# Output of a DFT surrogate

ML-DFT (r2SCAN) gives Zn2Sc2O5 (space group Pnnm) an ε∞ (r2SCAN) of 4.13.
ML-r2SCAN, quasi-harmonic to first order predicts that CoPdO3 (space group R-3) has an average linear CTE at 300 K (r2SCAN) of 7.3 ppm/K.
ML-DFT (r2SCAN) predicts that a LuTa gate on amorphous ZrO2 (remark: a learned potential made the glass; this method failed a lab check) has a Φm,eff of 3.58 eV.
ML-DFT (r2SCAN) predicts that Ba3Ag4Ge4Pt4 (space group Pnnm) has an E_form of -0.58 eV per atom.
ML-r2SCAN+rVV10 with HSE06 band edges predicts that the Mo(110)–CaF2(111) interface has a Schottky barrier height for electrons of 3.23 eV.
ML-DFT (r2SCAN) predicts that NaGd(SeO3)2 (space group I-4) has an electron band mass of 5.6 m0.
ML-r2SCAN+rVV10 with HSE06 band edges predicts that the NbAs2(001) [C2/m]/CaNb2O6(010) [Pbcn] interface, lattice match 2 (remark: this method failed a lab check) has a Schottky barrier height for electrons of 0.87 eV.
ML-r2SCAN+U predicts that Ba2FeAsO6 (space group P-1) has a valence-band hole effective mass of 3.3 m0.
ML-r2SCAN with HSE06 band edges gives C on O's site in Pt2As2O7 (space group Fd-3m) (in the growth that favours it most) (remark: further charges may be stable) a defect formation energy E^f for a mid-gap Fermi level of 5.74 eV.
ML-hybrid DFT (HSE06) predicts that ReAlGa2 (space group Imm2) has a predicted energy gap of 0.28 eV.
ML-HSE06 + SOC gives InP0.5625As0.4375/Al0.5Ga0.5As0.9375P0.0625, strained to Ge (110) (remark: this method failed a lab check) a valence band step from Al0.5Ga0.5As0.9375P0.0625 to InAs0.4375P0.5625 of 0.40 eV.
ML-r2SCAN+rVV10 with HSE06 band edges predicts that the Re(0001)–tetragonal zirconia-type HfO2(001) interface has a Schottky barrier height for electrons of 2.01 eV.